# ML estimates for possibly hypothetical materials (not simulated directly)

2L-TaWTe4 | ML-r2SCAN+rVV10 (remark: this method failed a lab check) | work of separation 0.370 J m-2